Pd on top of H-terminated diamond (110) by ML-r²SCAN => specific interface energy γ_i 0.7 J/m²
La3In on top of AlN (0001) by ML-r²SCAN => specific interface energy γ_i 1.1 J/m²
PtTe2 on top of InGaP2 (110) by ML-r²SCAN => specific interface energy γ_i 0.5 J/m²
Ta2Co on top of AlGaN2 (0001) by ML-r²SCAN => specific interface energy γ_i 1.0 J/m²
LaCu2 on top of Ga2AsP (110) by ML-r²SCAN => specific interface energy γ_i -1.1 J/m²
Rh2Si on top of InGaAs2 (110) by ML-r²SCAN => specific interface energy γ_i 0.9 J/m²
RhSi on top of Ge (001) by ML-r²SCAN => specific interface energy γ_i 1.2 J/m²
VIr3 on top of AlP (110) by ML-r²SCAN => specific interface energy γ_i 1.0 J/m²
Pd2Ge on top of AlP (110) by ML-r²SCAN => specific interface energy γ_i 1.0 J/m²
RhGe on top of Ge (110) by ML-r²SCAN => specific interface energy γ_i 0.9 J/m²
La2Sn5 on top of AlGaSb2 (110) by ML-r²SCAN => specific interface energy γ_i 0.1 J/m²
ErZn12 on top of ZnTe (001) by ML-r²SCAN => specific interface energy γ_i 0.7 J/m²
Bi on top of ZnS (110) by ML-r²SCAN => specific interface energy γ_i 0.7 J/m²
HfW2 on BP(110) by ML-r²SCAN => specific interface energy γ_i 1.1 J/m²
CoZn13 on top of Si (110), with interfacial Li by ML-r²SCAN => specific interface energy γ_i 0.7 J/m²
ZrBi on top of Si (001), with interfacial Sb by ML-r²SCAN => specific interface energy γ_i 0.5 J/m²
V3Pt on top of Si (110) by ML-r²SCAN => specific interface energy γ_i 0.4 J/m²
HfRh3 on top of InGaP2 (110) by ML-r²SCAN => specific interface energy γ_i -0.1 J/m²
YIr on top of Si (001), with interfacial Bi by ML-r²SCAN => specific interface energy γ_i 0.1 J/m²
In on N-terminated diamond(001) by ML-r²SCAN => specific interface energy γ_i 3.4 J/m²
NiSi2 on top of GaP (110) by ML-r²SCAN => specific interface energy γ_i 0.9 J/m²
Pd2Ga on top of ZnTe (001) by ML-r²SCAN => specific interface energy γ_i 0.9 J/m²
YRh on Si(110), with segregated Sc by ML-r²SCAN => specific interface energy γ_i -0.5 J/m²
ZrSi on GaN(0001) by ML-r²SCAN => specific interface energy γ_i 0.7 J/m²